formula & space group & method & c_v at 298 K [J/(g K)] \\
\hline
Sr3Ga2S3O12 & P-421m & ML-r²SCAN & 0.525 \\